Approximate values from a learned model for real and hypothetical materials (not calculations):

formula & symmetry & method & index of refraction at 589 nm for light polarized perpendicular to the c-axis \\
\hline
SrFeNbO6 & P-31c & ML-r2SCAN shifted to the HSE06 gap & 2.6 \\